ML-r2SCAN with hybrid band edges predicts that Ta0.9Si0.1O2.45 on top of 4H-SiC (remark: a learned potential made the glass; this method failed a lab check) has a conduction band offset (Ta0.9Si0.1O2.45 minus 4H-SiC) of 0.41 eV. ML-r2SCAN gives Cs2AlTe2I in I-4m2 a formation energy from the elements of -1.22 eV per atom. ML-HSE06+SOC gives an In0.6875Al0.3125As0.625P0.375/InGaAs (37.5% In) heterostructure, coherently strained to (001)-oriented InP (remark: this method failed a lab check) a VBO (In0.6875Al0.3125As0.625P0.375 − In0.375Ga0.625As) of -0.34 eV. ML-r2SCAN+rVV10 predicts that amorphous Zr74Al26 oxide (remark: a learned potential made the glass) has a mass density ρ_m of 5.03 g/cm³. ML-r2SCAN+rVV10 gives amorphous Sb13Se76S11 (remark: a learned potential made the glass) a mass density ρ_m of 4.34 g/cm³. ML-r2SCAN gives ordered Li2Zr0.75Ti0.25WN4 in Cmmm a hole mass of 0.90 m0. ML-r2SCAN predicts that K2Ti(GaO3)2 in R-3m (remark: without LO-TO splitting) has an ω_max(Γ) of 745 cm-1. ML-r2SCAN+rVV10 gives a-GeAsTeSe (atomic ratio Ge:As:Te:Se = 52:13:18:17) (remark: a learned potential made the glass) a Young's modulus of 37.3 GPa. ML-r2SCAN+rVV10 with HSE06 band edges predicts that the cubic Nb3Ge(100)/tetragonal Ba2OTe(001) interface (remark: this method failed a lab check) has an n-type SBH of 0.26 eV. ML-r2SCAN+rVV10 with HSE06 band edges predicts that hexagonal MgMoN2(10-10)/rhombohedral CaCN2(01-12) has a VBO (MgMoN2 − CaCN2) of 3.06 eV. ML-HSE06 predicts that amorphous As70Mg30 oxynitride with 34% N (remark: a learned potential made the glass) has an estimated bandgap with tail states of 3.45 eV. ML-HSE06, on the structure from r2SCAN predicts that BaAs2O6 in P-31m has a HSE06 electronic dielectric constant of 3.17. ML-r2SCAN predicts that a neutral vacancy on the O sublattice in Y2VZn2AgO8 in P21/c (oxygen chemical potential at its upper limit) has a formation enthalpy of 3.43 eV. ML-r2SCAN gives Ta5Sn2N4 in R-3m a formation energy from the elements of -0.81 eV per atom. ML-r2SCAN+rVV10 predicts that a-Ga22In18O60 (remark: a learned potential made the glass) has a per-atom formation energy of -1.91 eV per atom. ML-HSE06 predicts that C20H10La2O18 in P-1 has an estimated band-gap energy of 3.97 eV. ML-r2SCAN predicts that Ba6NiIn2 in I-42d has an ω_p of 1.39 eV. ML-r2SCAN predicts that the silver–indium anti-site defect pair in In3Co2Ag5O10 in P-1 (charge: 0) has a defect formation energy E_form of a closely spaced antisite pair of 2.37 eV. ML-r2SCAN gives Sc2RuGaC in P4/mmm a bulk modulus K of 142 GPa. ML-HSEsol gives Zn4OS3 in Pmn21 (remark: without LO-TO splitting) an ω_max(Γ) of 483 cm-1. ML-r2SCAN+rVV10 predicts that amorphous P8Se42Te50 (remark: a learned potential made the glass) has a Young's modulus of 16.8 GPa. ML-RPBE gives the (100) surface plane of niobium(IV) carbide in P213 an E_ad of N using RPBE of 0.13 eV. ML-r2SCAN gives Y2FeAlAs in P4/mmm a shear modulus G of 47.6 GPa. ML-r2SCAN with hybrid band edges predicts that Nd2Ti2O7 on top of WSe2 monolayer (remark: a learned potential made the glass; this method failed a lab check; 4f levels left out) has a conduction band offset (Nd2Ti2O7 minus WSe2) of 1.72 eV. ML-r2SCAN+rVV10 predicts that a-GaSbTe (atomic ratio Ga:Sb:Te = 18:33:49) (remark: a learned potential made the glass) has a mass density ρ_m of 5.68 g/cm³. ML-r2SCAN+rVV10 predicts that amorphous Si58B22K20 oxide (remark: a learned potential made the glass) has a per-atom formation energy of -2.79 eV per atom. ML-r2SCAN with hybrid band edges predicts that amorphous Mg1O0.86N0.1 on InAs (remark: a learned potential made the glass; this method failed a lab check) has a conduction band offset (Mg1O0.86N0.1 minus InAs) of 2.37 eV. ML-r2SCAN gives Gd2Sc3Ni2 in Cmmm a shear modulus G of 24.9 GPa. ML-r2SCAN predicts that Sr3Be4 in Immm has an ω_p of 3.40 eV. ML-r2SCAN+rVV10 gives cubic BaSnO3(100) covered by cubic KHgF3(100) (remark: this method failed a lab check) a work per unit area to separate the interface into two free surfaces of 1.88 J/m^2. ML-HSE06 gives an As-for-Si substitution in Ba3Si4Te in Pnma (remark: further charges may be stable) an E(+/0) - E_VBM of 1.20 eV. ML-RPBE predicts that the (10-11) surface plane of Ru3Te8 in R-3 has a RPBE-calculated adsorption energy E_ads for CH3 of 0.91 eV.